Machine-learning estimates, not calculations

[surrogate HSE06] carbon (No. 227), P(C)-F(i) complex: E_bind (neutral defects, energy released on pairing) = 5.78 eV
[surrogate HSE06] quartz (silicon dioxide) (No. 154), B(Si)-Nb(Si) complex: E_bind ((B(Si)-Nb(Si))[0] from B(Si)[-] + Nb(Si)[+], energy released on pairing) = 1.52 eV
[surrogate HSE06] zinc-blende gallium(III) arsenide (No. 216), C(As)-Co(i) complex: E_bind ((C(As)-Co(i))[0] from C(As)[-] + Co(i)[+], energy released on pairing) = 0.47 eV
[ML-predicted HSE06] monoclinic ZrO2 (P21/c), Al on Zr's site next to As on Zr's site: E_bind ((Al(Zr)-As(Zr))[2+] from Al(Zr)[+] + As(Zr)[+], energy released on pairing) = 0.42 eV
[ML-HSE06] B4 zinc(II) oxide, C(O)-Ga(O) complex: E_bind (neutral defects, energy released on pairing) = 2.46 eV
[surrogate HSE06] MgO (Fm-3m), N on O's site next to interstitial C: E_bind ((N(O)-C(i))[-] from N(O)[-] + C(i)[0], energy released on pairing) = 1.13 eV
[estimated HSE06] 4H-SiC (P63mc), B on Si's site next to F on Si's site: E_bind (Fermi level in the middle of the gap, energy released on pairing) = 0.97 eV
[surrogate HSE06] disilicon dinitride oxide (No. 36), Sr(Si)-Si(i) complex: E_bind ((Sr(Si)-Si(i))[2+] from Sr(Si)[0] + Si(i)[2+], energy released on pairing) = 2.23 eV